However they are worded, all statements below give machine-learned estimates of the named method's results, not calculations or measurements. Some random noise has been added.

Our ML-predicted DFT-HSE06 estimate of the binding energy Eb (energy cost of separating the pair) for neutral defects for a pair made of substitutional Ru on the W site and substitutional Mn on the W site (Ru_W–Mn_W) in 2H-Se₂W is 1.0 eV.
Turning to antimony at the arsenic position complexed with the iron interstitial in cubic boron monoarsenide (F$\bar{4}$3m), the ML-predicted DFT-HSE06 pair binding energy (neutral pair from neutral constituents, positive means attraction) amounts to 0.4 eV.
With ML-predicted DFT-HSE06, the complex binding energy (positive means attraction) for neutral pair from neutral constituents for Mo in an interstitial position next to Pd in an interstitial position in cubic zinc telluride is about 0.99 eV.
The ML-predicted r²SCAN+rVV10 result for the relaxed work of separation (impurity left on the energetically preferred surface) of ZnGa$_2$O$_4$(001) coated with Ir(111), with 8.0 atoms of H per square nanometre at the boundary (remark: this method failed a lab check: a work of adhesion's change between two substrates) is about 0.7 J/m².
Estimated binding energy (neutral defects, energy cost of separating the pair) for lanthanum replacing germanium paired with zinc in an interstitial position (La_Ge–Zn_i) in zinc-blende SiGe (an ordered alloy) (ML-predicted DFT-HSE06): 2.8 eV.
Entry for an interstitial vanadium atom complexed with an O vacancy defect in rutile (titanium dioxide): ML-predicted DFT-HSE06 pair binding energy (neutral pair from neutral constituents, positive means attraction) = about -0.6 eV.
Entry for CoSi on Si(110) with the Cr interstitial at the interface (remark: an idealized interface): ML-predicted DFT-r2SCAN segregation energy (best interface site versus semiconductor bulk, negative values favour pile-up) = about -2.4 eV.
Estimated segregation energy (negative when the best interface site is more stable than a site inside the semiconductor) for an extra Mo atom between lattice sites at the boundary between Si(110) and a film of IrO$_2$ (remark: an idealized interface) (ML-predicted DFT-r2SCAN): about -1.40 eV.
With the ML-predicted DFT-r2SCAN functional, the segregation energy per atom (most stable interface position minus a position inside the semiconductor) for the HfGe/Si(111) heterointerface hosting the H interstitial (remark: an idealized interface) works out to -1.26 eV.
The dopant segregation energy (positive if the dopant prefers the semiconductor interior to every interface site) for an interstitial N atom at the Ge(110) face beneath a layer of W$_2$B (remark: an idealized interface), according to ML-predicted DFT-r2SCAN, is about -2.13 eV.
With ML-predicted DFT-HSE06, the binding energy of the complex for neutral pair from neutral constituents (positive = bound) for the Cr_{Ge}–Ru_{i} complex in diamond-cubic germanium (Fd-3m, #227) is 2.0 eV.
For a system consisting of a Hf interstitial defect complexed with a Cr interstitial defect (Hf(i)–Cr(i)) in c-BN, the ML-predicted DFT-HSE06 complex binding energy for neutral pair from neutral constituents (positive = bound) is about 1.92 eV.
The ML-predicted DFT-HSE06 number for the binding energy E_b for neutral defects (positive = bound) of interstitial sodium complexed with a substitutional antimony impurity at the phosphorus site in 3C-GaP is 0.4 eV.
What does ML-predicted DFT-HSE06 give for the association energy (> 0 is attractive) for neutral defects of the cobalt–tin complex (Co_i–Sn_Si) in ZrSiO4 (I41/amd, no. 141)? 1.2 eV.
Q: What is the ML-predicted DFT-HSE06 interstitial trapping energy (energy before capture minus energy after, neutral charge states throughout) for the Pd interstitial bound to a single Sb4V defect in diamond cubic silicon? A: about 1.1 eV.
